Output of a DFT surrogate for materials that may not exist (not simulated directly)

a HfTe₂ (0001) contact to MgMoN₂ (0001) was studied in ML-r2SCAN+rVV10 with HSE06 band edges (remark: this method failed a lab check), where its electron barrier equals 1.4 eV. Within ML-r2SCAN, the (011) surface of ReRuOsB6 [Amm2] is found to have a work function of 4.9 eV.